Rough figures, taken from calculations and perturbed at random

Calculations on the Sr–vacancy complex (Sr_Hf–Va_O) in baddeleyite-type hafnium oxide with approximate HSE06 yield a transition level above valence band (0/-1) of 4.42 eV.

Calculations on the Ge–vacancy complex (Ge_Y–Va_O) in C-type yttrium oxide with approximate HSE06 yield a transition level above valence band (-1/-2) of 5.06 eV.

Calculations on the N–Si complex (N_O–Si_Al) in corundum (alumina) with approximate HSE06 yield a transition level above valence band (+1/0) of 2.21 eV.

With approximate HSE06, we obtain for the W–O complex (W_Hf–O_i) in ordered Hf0.5Zr0.5O2 (space group Pc) (ordered alloy) (remark: W_Hf–O_i(-5) may not be converged; some electrons of W_Hf–O_i(-5) may be the host's own; W_Hf–O_i(-6) may not be converged; some electrons of W_Hf–O_i(-6) may be the host's own) a transition level above valence band (-5/-6) of 5.65 eV.

With approximate HSE06, we obtain for the Be–Ge complex (Be_Ga–Ge_Ga) in β-gallium oxide a transition level above valence band (+1/0) of 0.69 eV.

With approximate HSE06, we obtain for Ti incorporated on the Si sublattice in 4H-silicon carbide a transition level above valence band (0/-1) of 3.27 eV.

Calculations on the In–vacancy complex (In_Ga–Va_Ga) in gallium nitride with approximate HSE06 (remark: In_Ga–v_Ga can rearrange into a lower defect) yield a transition level above valence band (-2/-3) of 2.38 eV.

With approximate HSE06, we obtain for Sr on Zr's site next to Ti on Zr's site in monoclinic ZrO2 (space group P21/c) a transition level above valence band (-2/-3) of 4.38 eV.